These calculated values have been blurred a little, so none is exact

{"formula": "β-Si3N4", "sg": "P63/m", "case": "B on Si's site next to B on Si's site", "xc": "approximate HSE06", "binding energy Eb (positive means attraction) for (B_Si-B_Si)¹⁻ formed from B_Si¹⁻ + B_Si⁰ [eV]": -0.09}